Crystal	Space group	System	Functional	Remark	Defect formation energy ΔH_D,q (q = 0, E_F = E_V) [eV]
monoclinic Li4Ca2MgSi2N6	C2/m	substitutional Hf on the Mg site (HfMg), at the chemical potential limit most favorable to the defect	ML-r2SCAN with HSE06 band edges	further charges may be stable	3.05
tetragonal ordered Mg0.5Zn0.5S	P-4m2	antisite S on the Zn sublattice (SZn), at the chemical potential limit most favorable to the defect	ML-r2SCAN with HSE06 band edges	further charges may be stable	2.25
monoclinic Ba2VN3	C2/c	substitutional Si on the N site (Si(N)), at the chemical potential limit most favorable to the defect	ML-r2SCAN with HSE06 band edges	further charges may be stable	2.93
hexagonal Fe2O2S	P63/mmc	antisite S on the O sublattice (SO), at the chemical potential limit most favorable to the defect	ML-r2SCAN with HSE06 band edges	further charges may be stable	2.00
monoclinic SrAl4O7 (strontium dialuminate)	C2/c	substitutional Cl on the O site (ClO), at the chemical potential limit most favorable to the defect	ML-r2SCAN with HSE06 band edges	further charges may be stable	3.28
orthorhombic InTeSe	Pnma	Se-site vacancy (VSe), at the chemical potential limit most favorable to the defect	ML-r2SCAN+rVV10 with HSE06 band edges	further charges may be stable	1.00
orthorhombic RaCO3 (radium carbonate)	Pnma	substitutional Bi on the O site (BiO), at the chemical potential limit most favorable to the defect	ML-r2SCAN with HSE06 band edges	further charges may be stable	3.29
monoclinic Ga2TeS2	Cc	substitutional Zr on the Ga site (ZrGa), at the chemical potential limit most favorable to the defect	ML-r2SCAN+rVV10 with HSE06 band edges	further charges may be stable	2.13
palmierite-type barium orthovanadate	-	substitutional Si on the vanadium site (Si(V)), at the chemical potential limit most favorable to the defect	ML-r2SCAN with HSE06 band edges	further charges may be stable	1.31
rhombohedral Al3O3N	R-3m	antisite N on the O sublattice (NO), at the chemical potential limit most favorable to the defect	ML-r2SCAN with HSE06 band edges	further charges may be stable	1.95
orthorhombic YCuS2	Pnma	interstitial H (H(i)), at the chemical potential limit most favorable to the defect	ML-r2SCAN with HSE06 band edges	further charges may be stable	2.38
orthorhombic CaSi2Sn2B2O10	Pnma	substitutional La on the Ca site (LaCa), at the chemical potential limit most favorable to the defect	ML-r2SCAN with HSE06 band edges	further charges may be stable	1.88
tetragonal InPS4	I-4	S-site vacancy (VS), at the chemical potential limit most favorable to the defect	ML-r2SCAN+rVV10 with HSE06 band edges	further charges may be stable	1.15
ZnSb2O6	P42/mnm	interstitial H, in the growth that favours it most	ML-r2SCAN with HSE06 band edges	further charges may be stable	0.81
tetragonal GeS2 (germanium(IV) sulfide)	I41/acd	substitutional F on the S site (FS), at the chemical potential limit most favorable to the defect	ML-r2SCAN+rVV10 with HSE06 band edges	further charges may be stable	1.35
Ca4Be23N18	P-1	Be vacancy, in the growth that favours it most	ML-r2SCAN with HSE06 band edges	further charges may be stable	3.33
RbLi3SiO4	I41/a	interstitial O, in the growth that favours it most	ML-r2SCAN with HSE06 band edges	further charges may be stable	2.29
tetragonal Cs2AuH5	I4mm	substitutional Ge on the H site (GeH), at the chemical potential limit most favorable to the defect	ML-r2SCAN with HSE06 band edges	further charges may be stable	1.96
triclinic CeHf3O8	P1	substitutional Gd on the Ce site (GdCe), at the chemical potential limit most favorable to the defect	ML-r2SCAN with HSE06 band edges	further charges may be stable	0.77
β-calcium tetraborate	-	substitutional I on the O site (IO), at the chemical potential limit most favorable to the defect	ML-r2SCAN with HSE06 band edges	further charges may be stable	6.99
tetragonal LaOF (lanthanum oxyfluoride)	P4/nmm	substitutional Hf on the La site (HfLa), at the chemical potential limit most favorable to the defect	ML-r2SCAN with HSE06 band edges	further charges may be stable	1.90
orthorhombic BaZnSnS4	Fdd2	substitutional Ge on the Sn site (GeSn), at the chemical potential limit most favorable to the defect	ML-r2SCAN+rVV10 with HSE06 band edges	further charges may be stable	0.04
Y2O3	Pna21	Y vacancy, in the growth that favours it most	ML-r2SCAN with HSE06 band edges	further charges may be stable	5.44
cubic Ca3ZnTe4	P-43m	substitutional F on the Te site (FTe), at the chemical potential limit most favorable to the defect	ML-r2SCAN with HSE06 band edges	further charges may be stable	2.06